1. BaPd2Ga2Al [Cmcm]: ML-r2SCAN meta-GGA interband part of Im ε(ω) at a photon energy of 1 eV 30.1
2. Sc2SiS [R-3m]: ML-r2SCAN+rVV10 interband part of Im ε(ω) at a photon energy of 1 eV 18.9
3. La2Sc9Cu9Si3Ni16 [C2/m]: ML-r2SCAN meta-GGA interband part of Im ε(ω) at a photon energy of 1 eV 38.7
4. Ca2Co2Ga [Immm]: ML-r2SCAN meta-GGA interband part of Im ε(ω) at a photon energy of 1 eV 23.9